crystal; space group; method; predicted electronic band gap [eV]
La3Mg2N4; R-3m; ML-r2SCAN; 0.00